compound & functional & density [g/cm³] \\
\hline
41.2La$_{2}$O$_{3}$–30.7Y$_{2}$O$_{3}$–24.6SiO$_{2}$–3.5Ta$_{2}$O$_{5}$ glass (mol%) & an ML model of a learned potential & 5.5 \\